Estimated by a model fitted to DFT

Crystal  Functional  Work of separation [J/m²]
orthorhombic Cu3Sn(100)/β-Ta2N(10-10)  estimated r2SCAN+rVV10  3.13